These calculated values have been blurred a little, so none is exact.

[approximate hybrid DFT (HSE06)] The barrier to long-range migration in three dimensions for K interstitial migration in ordered zinc-blende Si0.5Ge0.5 (#216, 1+ charge state) is about 1.7 eV.
We report the approximate hybrid DFT (HSE06) E_m in the (0 0 1) plane for P interstitial migration in rhombohedral YOF (#166, 5+ charge state) (remark: r2SCAN's barrier changed by -0.77 eV from the smaller supercell to the larger, so it may not be converged in the cell's size; In r2SCAN another form that isn't compact lies up to 0.1 eV below the one that the barrier counts from; In r2SCAN the search met a form with two or more host atoms on other elements' sites, 4.0 eV under the path's top; The r2SCAN search in 96 sites also met a path whose top is at only about 1.8 eV; The lowest form's or the saddle's largest moves, in the smaller cell and then in HSE06, add up to over 0.8 Å, so HSE06's value is less sure) as 2.46 eV.
Entry for v_{Ti}-mediated Ge_{Ti} diffusion in hcp Ti (#194): approximate DFT (r2SCAN) E_m in the (0 0 1) plane = about 0.96 eV.
The predicted barrier to long-range migration in three dimensions for v_{Ga}-mediated B_{Ga} diffusion in zinc-blende GaAs (#216, 3- charge state), using approximate hybrid DFT (HSE06), is about 2.87 eV.
The approximate DFT (r2SCAN) result for the migration energy along [0 0 1] of W interstitial migration in ordered ferroelectric Hf0.5Zr0.5O2 (#7, 2+ charge state) is 2.97 eV.
Next is v_{Al}-mediated Zn_{Al} diffusion in wurtzite AlN (#186, 4- charge state) (remark: The guest and the vacancy have formal charges of one sign, so they may repel, and be kept together only by the definition), where approximate DFT (r2SCAN) puts the E_m in the (0 0 1) plane at about 2.4 eV.
The barrier to long-range migration in three dimensions for v_{Si}-mediated Ge_{Si} diffusion in 3C-SiC (#216, 1- charge state, unpaired electrons: 3) (remark: If the spin changes on the way, to 1 unpaired electrons, the barrier in r2SCAN could be as low as 3.52 eV; If the spin changes on the way, to 1 unpaired electrons, the barrier in HSE06 could be as low as 3.47 eV), according to approximate DFT (r2SCAN), is 3.6 eV.
Checked the approximate DFT (r2SCAN) migration energy along [1 0 -1] for Ta interstitial migration in ordered ferroelectric Hf0.5Zr0.5O2 (#7, 5+ charge state) (remark: The r2SCAN search in the smaller supercell gave a path whose top lies 0.3 eV above this path's highest saddle in that same cell; r2SCAN's barrier changed by -0.65 eV from the smaller supercell to the larger, so it may not be converged in the cell's size) and got 1.88 eV.
Note that the approximate hybrid DFT (HSE06) migration energy along [0 1 0] for Cu migration by the interstitial mechanism in YF3 (Pnma, orthorhombic, charge +1) is about 1.25 eV.
